Machine-learning estimates, not calculations

cubic Co2MnSi(110) on a perovskite YCrO3(001) substrate was studied in ML-r2SCAN+rVV10 (remark: this method failed a lab check: work of separation), where its work of separation equals 1.8 J/m².
Within ML-r2SCAN+rVV10, cubic Ge(110) on an orthorhombic LaCrO3(001) substrate is found to have a work of separation of 1.5 J/m².